C10H10Br6CuN2 (No. 2), vacant N site (VN); ML-r2SCAN+rVV10 with HSE06 band edges (remark: further charges may be stable); E(+1/0) - E_VBM: 0.7 eV
Sr3As4 (Fdd2), Mo on As's site; ML-r2SCAN+rVV10 with HSE06 band edges (remark: further charges may be stable); E(+1/0) - E_VBM: 0.6 eV
Nb2Te2O9 (No. 14), H in an interstitial position (H(i)); ML-DD-RSH-CAM (remark: further charges may be stable); E(+1/0) - E_VBM: 3.8 eV
Mg4Te3S (No. 31), O substitutional on S (OS); ML-HSE (remark: further charges may be stable); E(+1/0) - E_VBM: 0.0 eV
CaAg2SiSe4 (No. 23), Sr substitutional on Ag (SrAg); ML-r2SCAN+rVV10 with HSE06 band edges (remark: further charges may be stable); E(+1/0) - E_VBM: 0.7 eV
Li2CN2 (lithium carbodiimide) (No. 139), Cu substitutional on Li (CuLi); ML-HSE (remark: further charges may be stable); E(+1/0) - E_VBM: 0.9 eV
MgSiP2 (magnesium silicon phosphide) (No. 122), vacant P site (VP); ML-HSE (remark: further charges may be stable); E(+1/0) - E_VBM: 1.1 eV
CdSiAsP (I212121), Si vacancy; ML-HSE (remark: further charges may be stable); E(+1/0) - E_VBM: 0.6 eV